Estimates from a network trained on simulations

BaSi/Ge(100) stack by ML-r2SCAN with HSE06 band edges (remark: this method failed a lab check) => ΦBn 0.5 eV
PtAl2/Si(100) stack by ML-r2SCAN with HSE06 band edges (remark: this method failed a lab check) => ΦBn 0.7 eV
Y3Si5/ZnO(0001) stack by ML-r2SCAN with HSE06 band edges (remark: this method failed a lab check) => ΦBn -0.6 eV
VPt/β-Ga2O3(-201) stack by ML-r2SCAN with HSE06 band edges (remark: this method failed a lab check) => ΦBn 0.0 eV
Ir2P on AlGaN2(10-10) by ML-r2SCAN with HSE06 band edges (remark: this method failed a lab check) => ΦBn 1.5 eV
ZrNi2Ga on InAlAs2(001) by ML-r2SCAN with HSE06 band edges (remark: this method failed a lab check) => ΦBn 0.4 eV
ScAg/H-terminated diamond(111) stack by ML-r2SCAN with HSE06 band edges (remark: this method failed a lab check) => ΦBn 4.4 eV
YGa2/H-terminated diamond(111) stack by ML-r2SCAN with HSE06 band edges (remark: this method failed a lab check) => ΦBn 4.1 eV
PdSn3/O-terminated diamond(110) stack by ML-r2SCAN with HSE06 band edges (remark: this method failed a lab check) => ΦBn 3.9 eV
PdGe/Ge(110) stack by ML-r2SCAN with HSE06 band edges (remark: this method failed a lab check) => ΦBn 0.6 eV
TaSn2/In2AsP(001) stack by ML-r2SCAN with HSE06 band edges (remark: this method failed a lab check) => ΦBn 0.0 eV
YPt3 on AlGaN2(000-1) by ML-r2SCAN with HSE06 band edges (remark: this method failed a lab check) => ΦBn 2.4 eV
V2Ga5/Ga2AsSb(001) stack by ML-r2SCAN with HSE06 band edges (remark: this method failed a lab check) => ΦBn 0.2 eV
ScPt3/AlP(001) stack by ML-r2SCAN with HSE06 band edges (remark: this method failed a lab check) => ΦBn 0.6 eV
PdCu3/AlGaSb2(110) stack by ML-r2SCAN with HSE06 band edges (remark: this method failed a lab check) => ΦBn 0.4 eV
ZrRh3/AlGaN2(0001) stack by ML-r2SCAN with HSE06 band edges (remark: this method failed a lab check) => ΦBn 2.2 eV
CoZn13 on 6H-SiC(000-1) by ML-r2SCAN with HSE06 band edges (remark: this method failed a lab check) => ΦBn 2.2 eV
GdB6/4H-SiC(000-1) stack by ML-r2SCAN with HSE06 band edges (remark: this method failed a lab check; 4f levels left out) => ΦBn 2.8 eV
Hf2Pd/Si(100) stack, with Ga segregated at the interface by ML-r2SCAN with HSE06 band edges (remark: this method failed a lab check) => ΦBn 0.4 eV
TiRh3/AlN(0001) stack by ML-r2SCAN with HSE06 band edges (remark: this method failed a lab check) => ΦBn 3.2 eV
TiP/BP(110) stack by ML-r2SCAN with HSE06 band edges (remark: this method failed a lab check) => ΦBn 1.2 eV
Ni4B3 on ZnSe(001) by ML-r2SCAN with HSE06 band edges (remark: this method failed a lab check) => ΦBn 1.1 eV
ZrPt3 on ZnO(0001) by ML-r2SCAN with HSE06 band edges (remark: this method failed a lab check) => ΦBn -0.5 eV
PdIn/Ge(100) stack by ML-r2SCAN with HSE06 band edges (remark: this method failed a lab check) => ΦBn 0.6 eV
Lu5Si3/Si(110) stack by ML-r2SCAN with HSE06 band edges (remark: this method failed a lab check) => ΦBn 0.3 eV
ScB2 on diamond(001) by ML-r2SCAN with HSE06 band edges (remark: this method failed a lab check) => ΦBn 4.1 eV
RhGe/3C-SiC(100) stack by ML-r2SCAN with HSE06 band edges (remark: this method failed a lab check) => ΦBn 0.7 eV
Mg on 3C-SiC(001) by ML-r2SCAN with HSE06 band edges (remark: this method failed a lab check) => ΦBn 0.4 eV
PdSn/ZnO(10-10) stack by ML-r2SCAN with HSE06 band edges (remark: this method failed a lab check) => ΦBn 0.1 eV
Y5Sn3/c-BN(001) stack by ML-r2SCAN with HSE06 band edges (remark: this method failed a lab check) => ΦBn 3.3 eV
PdIn on CdSe(000-1) by ML-r2SCAN with HSE06 band edges (remark: this method failed a lab check) => ΦBn 0.1 eV
Zr5Si3/GaN(10-10) stack by ML-r2SCAN with HSE06 band edges (remark: this method failed a lab check) => ΦBn 0.8 eV